# Learned estimates of DFT results (not calculations)

With ML-r2SCAN, we obtain for a VNi3 contact to ZnTe (001) a specific interfacial energy of 1.29 J/m^2.